Surrogate-model predictions

Formula  Theory  Remark  Result
film of rhombohedral PtTe(0001) on fcc Co(110)  ML-predicted r2SCAN+rVV10  -  ideal work of separation (W_sep) 2.12 J m-2
film of cubic TiW(110) [bcc (110)] on bcc Na(110)  ML-predicted r2SCAN+rVV10  -  ideal work of separation (W_sep) 1.28 J m-2
K(110) on WSi-ended W5Si3(110) (W5Si3 structure)  ML-predicted r2SCAN+rVV10  this method has passed no lab check, and failed one on pairs that react  separation work 1.08 J m-2
Pm-3m LuMg(100) on Pmmn CuTe(001)  ML-predicted r2SCAN+rVV10  -  ideal work of separation (W_sep) 2.22 J m-2
film of fcc Pb(100) on orthorhombic Fe3Al2Si4(001)  ML-predicted r2SCAN+rVV10  -  ideal work of separation (W_sep) 1.82 J m-2
film of tetragonal YB4(100) on fergusonite NdNbO4(010)  ML-predicted r2SCAN+rVV10  this method failed a lab check: work of separation  ideal work of separation (W_sep) 1.55 J m-2
film of C15 YPt2(110) on cubic PbS(110)  ML-predicted r2SCAN+rVV10  this method failed a lab check: work of separation  ideal work of separation (W_sep) 1.53 J m-2
F-43m BP(111)B on P63mc ZnO(0001)B  ML-predicted r2SCAN+rVV10  -  ideal work of separation (W_sep) 2.35 J m-2
film of wurtz-stannite Cu2CdSiS4(010) on orthorhombic Ag3PS4(010)  ML-predicted r2SCAN+rVV10  -  ideal work of separation (W_sep) 0.71 J m-2
film of hexagonal La(0001) on hexagonal AlN(0001)B  ML-predicted r2SCAN+rVV10  this method failed a lab check: work of separation  ideal work of separation (W_sep) 2.53 J m-2
P4/mmm NbIr(100) on P4/nmm PrOBr(001)  ML-predicted r2SCAN+rVV10  this method failed a lab check: work of separation  ideal work of separation (W_sep) 0.72 J m-2
film of fcc Rh(111) on monoclinic In2Ge2O7(010)  ML-predicted r2SCAN+rVV10  this method failed a lab check: work of separation  ideal work of separation (W_sep) 1.61 J m-2
film of rosiaite-type PbSb2O6(11-20) on tetragonal MgF2(101)  ML-predicted r2SCAN+rVV10  -  ideal work of separation (W_sep) 0.84 J m-2
film of cubic YIr2(110) on β-Ba2TiO4(10-1)  ML-predicted r2SCAN+rVV10  this method failed a lab check: work of separation  ideal work of separation (W_sep) 1.48 J m-2
film of tetragonal Zr3Si(100) on cubic Nb3Sn(100)  ML-predicted r2SCAN+rVV10  -  ideal work of separation (W_sep) 4.05 J m-2
Fm-3m TiC(100) on C2/m Ni3Sn4(001)  ML-predicted r2SCAN+rVV10  -  ideal work of separation (W_sep) 1.7 J m-2
Pm-3m LaPd3(111) on Ccce AuSn4(001)  ML-predicted r2SCAN+rVV10  -  ideal work of separation (W_sep) 2.19 J m-2
P-3m1 Ba5Nb4O15(0001) on R-3 La4Ti3O12(0001)  ML-predicted r2SCAN+rVV10  -  ideal work of separation (W_sep) 1.8 J m-2
Ir(001)–TiO2(001) (brookite type) interface  ML-predicted r2SCAN+rVV10  this method failed a lab check: a work of adhesion's change between two substrates  separation work 1.41 J m-2
film of B2 VTc(110) on orthorhombic LaOS(201)  ML-predicted r2SCAN+rVV10  this method failed a lab check: work of separation  ideal work of separation (W_sep) 2.39 J m-2
film of hexagonal MoC(11-20) on tetragonal V3B2(100)  ML-predicted r2SCAN+rVV10  -  ideal work of separation (W_sep) 5.08 J m-2
Ru(0001)–TiAl-terminated antiperovskite-structured Ti3AlC(001) interface  ML-predicted r2SCAN+rVV10  this method has passed no lab check, and failed one on pairs that react  separation work 4.38 J m-2
P63mc CdSe(0001)A on I-42d CuPN2(100)  ML-predicted r2SCAN+rVV10  -  ideal work of separation (W_sep) 1.43 J m-2
film of cubic Pd3Sn(111) on tetragonal CuInS2(103)  ML-predicted r2SCAN+rVV10  this method failed a lab check: work of separation  ideal work of separation (W_sep) 1.57 J m-2